## Cd0.6875Zn0.3125Se/InAs interface, strained to In0.25Ga0.75As (001)
ML-HSE06 with spin–orbit coupling results
remark: this method failed a lab check
hole barrier from the first layer into the second: -0.93 eV

## In0.25Al0.1875Ga0.5625As/Al0.1875Ga0.8125As on GaAs(001)
ML-HSE06 with spin–orbit coupling results
remark: this method failed a lab check
hole barrier from the first layer into the second: 0.10 eV

## GaP/Al0.125Ga0.875As0.9375Sb0.0625 interface, strained to InP (001)
ML-HSE06 with spin–orbit coupling results
remark: this method failed a lab check
hole barrier from the first layer into the second: -0.19 eV

## InAs/In0.5Al0.375Ga0.125As interface, strained to GaSb (110)
ML-HSE06 with spin–orbit coupling results
remark: this method failed a lab check
hole barrier from the first layer into the second: 0.05 eV

## In0.75Ga0.25As0.0625P0.9375/InP interface, strained to InP (001)
ML-HSE06 with spin–orbit coupling results
remark: this method failed a lab check
hole barrier from the first layer into the second: 0.11 eV

## Hg0.1875Mg0.8125Se0.5625Te0.4375/In0.0625Al0.9375As0.125Sb0.875 interface, strained to InAs (001)
ML-HSE06 with spin–orbit coupling results
remark: this method failed a lab check
hole barrier from the first layer into the second: -1.10 eV

## Ga0.1875In0.8125As/In0.1875Al0.8125As0.75Sb0.25 interface, strained to InP (001)
ML-HSE06 with spin–orbit coupling results
remark: this method failed a lab check
hole barrier from the first layer into the second: 0.20 eV

## Al0.1875In0.8125As/InP interface, strained to In0.125Al0.875Sb (001)
ML-HSE06 with spin–orbit coupling results
remark: this method failed a lab check
hole barrier from the first layer into the second: 0.17 eV

## Al0.5625Ga0.4375P/Al0.3125Ga0.6875As on GaAs(001)
ML-HSE06 with spin–orbit coupling results
remark: this method failed a lab check
hole barrier from the first layer into the second: -0.47 eV

## Al0.25Ga0.75As0.75Sb0.25/Al0.6875Ga0.3125As0.75Sb0.25 on Al0.5Ga0.5As(110)
ML-HSE06 with spin–orbit coupling results
remark: this method failed a lab check
hole barrier from the first layer into the second: 0.20 eV

## In0.25Al0.125Ga0.625N/Zn0.8125Mg0.1875O interface, strained to GaN (0001)
ML-HSE06 with spin–orbit coupling results
remark: this method failed a lab check
hole barrier from the first layer into the second: 0.23 eV

## In0.25Al0.75P/GaAs0.1875P0.8125 on Ge(001)
ML-HSE06 with spin–orbit coupling results
remark: this method failed a lab check
hole barrier from the first layer into the second: -0.60 eV

## InSb0.0625As0.9375/In0.5Al0.125Ga0.375As0.8125Sb0.1875 interface, strained to InP (001)
ML-HSE06 with spin–orbit coupling results
remark: this method failed a lab check
hole barrier from the first layer into the second: 0.06 eV

## Al0.125Ga0.875Sb/Al0.8125Ga0.1875Sb on InAs(001)
ML-HSE06 with spin–orbit coupling results
remark: this method failed a lab check
hole barrier from the first layer into the second: 0.30 eV

## Ga0.6875Al0.3125Sb/AlSb interface, strained to InAs0.625Sb0.375 (001)
ML-HSE06 with spin–orbit coupling results
remark: this method failed a lab check
hole barrier from the first layer into the second: 0.36 eV

## Ge0.96875Sn0.03125/Si0.5625Ge0.4375 on Si0.5Ge0.5(001)
ML-HSE06 with spin–orbit coupling results
remark: this method failed a lab check
hole barrier from the first layer into the second: 0.64 eV

## Ge0.53125Si0.46875/Ge0.65625Si0.34375 interface, strained to Si (001)
ML-HSE06 with spin–orbit coupling results
remark: this method failed a lab check
hole barrier from the first layer into the second: -0.14 eV

## Ga0.875In0.125As/Ga0.5Al0.5As interface, strained to InP (001)
ML-HSE06 with spin–orbit coupling results
remark: this method failed a lab check
hole barrier from the first layer into the second: 0.24 eV

## Ge/Ge0.53125Si0.46875 interface, strained to GaAs (001)
ML-HSE06 with spin–orbit coupling results
remark: this method failed a lab check
hole barrier from the first layer into the second: 0.33 eV

## MgSe/Ga0.625In0.375As interface, strained to InP (110)
ML-HSE06 with spin–orbit coupling results
remark: this method failed a lab check
hole barrier from the first layer into the second: -1.91 eV

## AlP0.1875As0.8125/InSb interface, strained to GaAs (001)
ML-HSE06 with spin–orbit coupling results
remark: this method failed a lab check
hole barrier from the first layer into the second: -2.01 eV

## InP0.5As0.5/In0.875Ga0.125As0.1875P0.8125 interface, strained to InP (110)
ML-HSE06 with spin–orbit coupling results
remark: this method failed a lab check
hole barrier from the first layer into the second: 0.23 eV

## GaAs/AlAs0.125P0.6875Sb0.1875 interface, strained to GaAs (110)
ML-HSE06 with spin–orbit coupling results
remark: this method failed a lab check
hole barrier from the first layer into the second: 0.44 eV

## Ga0.4375Al0.5625P/Ge0.96875Si0.03125 interface, strained to Al0.625Ga0.375As (001)
ML-HSE06 with spin–orbit coupling results
remark: this method failed a lab check
hole barrier from the first layer into the second: -1.21 eV

## Ga0.9375In0.0625P/In0.6875Ga0.3125As0.6875P0.3125 interface, strained to InP (001)
ML-HSE06 with spin–orbit coupling results
remark: this method failed a lab check
hole barrier from the first layer into the second: 0.04 eV

## InAs/AlP interface, strained to GaAs (001)
ML-HSE06 with spin–orbit coupling results
remark: this method failed a lab check
hole barrier from the first layer into the second: 1.21 eV

## Ga0.5625In0.4375P/Ga0.3125Al0.6875As interface, strained to GaAs (001)
ML-HSE06 with spin–orbit coupling results
remark: this method failed a lab check
hole barrier from the first layer into the second: -0.09 eV

## Ga0.4375Al0.5625Sb/In0.125Ga0.875As0.25Sb0.75 interface, strained to AlSb (001)
ML-HSE06 with spin–orbit coupling results
remark: this method failed a lab check
hole barrier from the first layer into the second: -0.24 eV

## Si/Si interface, strained to Ge (001)
ML-HSE06 with spin–orbit coupling results
remark: this method failed a lab check
hole barrier from the first layer into the second: 0.00 eV

## Ge0.875Si0.125/Al0.4375In0.5625As interface, strained to Si0.25Ge0.75 (001)
ML-HSE06 with spin–orbit coupling results
remark: this method failed a lab check
hole barrier from the first layer into the second: 0.51 eV

## In0.9375Al0.0625P/Zn0.25Cd0.1875Mg0.5625Se on GaAs(110)
ML-HSE06 with spin–orbit coupling results
remark: this method failed a lab check
hole barrier from the first layer into the second: 0.94 eV

## Ge/In0.3125Ga0.6875As0.6875Sb0.3125 interface, strained to GaAs (001)
ML-HSE06 with spin–orbit coupling results
remark: this method failed a lab check
hole barrier from the first layer into the second: -0.01 eV